Machine-learning estimates, not calculations

1. AuCu3-type TmIn3 (100) with a hexagonal V2AlC (0001) overlayer: ML-estimated r²SCAN+rVV10 work of separation W_sep 3.45 J/m2
2. cubic BaSnO3 (110) with an orthorhombic Sr2In2O5 (100) overlayer: ML-estimated r²SCAN+rVV10 work of separation W_sep 2.08 J/m2
3. Ni (001)/NaTaO3 (010) interface: ML-estimated r²SCAN+rVV10 (remark: this method failed a lab check: a work of adhesion's change between two substrates) work of separation W_sep 0.82 J/m2
4. hexagonal V2AlC (0001) with a cubic YP (100) overlayer: ML-estimated r²SCAN+rVV10 work of separation W_sep 2.78 J/m2